Approximate values from a learned model for real and hypothetical materials

Within ML-r2SCAN+U, WTiHfO₆ (#166) is found to have an effective hole mass of 3.11 m_e.
CaGa2(CO3)2(OH)4·4H2O (P-1) was studied in ML-r2SCAN+rVV10, where its effective hole mass equals 17.2 m_e.